Neural-network predictions for known or invented materials (not first-principles results)

- Mg$_2$Pd$_5$Pt$_5$ (No. 12): ML-r2SCAN resistivity times mean free path along worst axis 13.4 ×10⁻¹⁶ Ω m²
- Mg3RhGe2 (Pnma): ML-r2SCAN resistivity times mean free path along worst axis 51 ×10⁻¹⁶ Ω m²
- HfNb$_4$B$_6$ (No. 65): ML-r2SCAN resistivity times mean free path along worst axis 23.9 ×10⁻¹⁶ Ω m²
- YPtSb (No. 11): ML-r2SCAN resistivity times mean free path along worst axis 188 ×10⁻¹⁶ Ω m²
- VRu$_3$Ga$_2$ (No. 123): ML-r2SCAN resistivity times mean free path along worst axis 29.2 ×10⁻¹⁶ Ω m²
- Pa2Se3 (P-31c): ML-r2SCAN resistivity times mean free path along worst axis 129 ×10⁻¹⁶ Ω m²
- YIrZnGe2 (I-4m2): ML-r2SCAN resistivity times mean free path along worst axis 22.5 ×10⁻¹⁶ Ω m²
- VRuAs2 (Pmc21): ML-r2SCAN resistivity times mean free path along worst axis 69 ×10⁻¹⁶ Ω m²
- TbSnGa (No. 25): ML-r2SCAN resistivity times mean free path along worst axis 45.5 ×10⁻¹⁶ Ω m²
- Sr$_2$IrAl$_3$ (No. 194): ML-r2SCAN resistivity times mean free path along worst axis 24.9 ×10⁻¹⁶ Ω m²
- Y$_4$IrGe$_3$ (No. 25): ML-r2SCAN resistivity times mean free path along worst axis 58 ×10⁻¹⁶ Ω m²
- Ta$_3$Ni$_2$ (No. 127): ML-r2SCAN resistivity times mean free path along worst axis 19.7 ×10⁻¹⁶ Ω m²
- Ba$_2$ZnP (No. 38): ML-r2SCAN+rVV10 resistivity times mean free path along worst axis 153 ×10⁻¹⁶ Ω m²
- Sc$_8$MnMo$_2$ (No. 12): ML-r2SCAN resistivity times mean free path along worst axis 47.3 ×10⁻¹⁶ Ω m²
- AlZnFe$_2$B$_8$ (No. 71): ML-r2SCAN resistivity times mean free path along worst axis 64 ×10⁻¹⁶ Ω m²
- TiRhCu$_4$In$_2$ (No. 123): ML-r2SCAN resistivity times mean free path along worst axis 18.3 ×10⁻¹⁶ Ω m²
- Nd$_5$PdSe$_4$ (No. 12): ML-r2SCAN resistivity times mean free path along worst axis 41.6 ×10⁻¹⁶ Ω m²
- Y$_2$ScZnC (No. 123): ML-r2SCAN resistivity times mean free path along worst axis 27.3 ×10⁻¹⁶ Ω m²
- TcMo$_{14}$Al (No. 123): ML-r2SCAN resistivity times mean free path along worst axis 13.4 ×10⁻¹⁶ Ω m²
- Ca$_6$PdNi$_2$ (No. 189): ML-r2SCAN resistivity times mean free path along worst axis 37.0 ×10⁻¹⁶ Ω m²
- Sr2Mg4SnBi3 (P-4m2): ML-r2SCAN+rVV10 resistivity times mean free path along worst axis 470 ×10⁻¹⁶ Ω m²
- V$_4$WAl$_3$ (No. 47): ML-r2SCAN resistivity times mean free path along worst axis 30.2 ×10⁻¹⁶ Ω m²
- TaPt$_{11}$Rh$_5$ (No. 1): ML-r2SCAN resistivity times mean free path along worst axis 11.6 ×10⁻¹⁶ Ω m²
- Ca$_8$Rh$_2$Au$_3$ (No. 65): ML-r2SCAN resistivity times mean free path along worst axis 40.0 ×10⁻¹⁶ Ω m²